Predictions of a model fitted to DFT for known or invented materials (not first-principles results)

When a dilute In solute in Ti (space group P63/mmc) is calculated with ML-r²SCAN, the solution energy relative to the elemental solute is -0.6 eV.
When a dilute In impurity in W (space group Im-3m) is calculated with ML-r²SCAN, the solution energy relative to the elemental solute is 2.0 eV.